Learned estimates of DFT results for known or invented materials.

Compound  Space group  Method  Minimum plasma energy ħω_p [eV]
Au2Zn3In  Fmmm  ML-r2SCAN meta-GGA  6.38
La3Rh4Al7  C2/m  ML-r2SCAN meta-GGA  2.20